Estimates, from a fitted model

ML-estimated thermal conductivity [W/(m K)]
Ti2NiO5 is 3.89
GeTe3Ir is 2.22
Cd0.94Mg0.06Te is 2.65
H13CSe2I4N5 is 1.03
Na3CoS3 is 1.48
CsLu(CrO4)2 is 2.33
chalcopyrite MgGeP2 is 21.3
Rb2CdSnS4 is 1.01